Estimates, from a fitted model

compound | ML-estimated transverse sound velocity [km/s]
Zn0.74Fe0.18Mg0.048Pd0.032Al1.99O4: 4.76
Ge2TaS: 2.87
iodine(III) fluoride (IF3): 1.41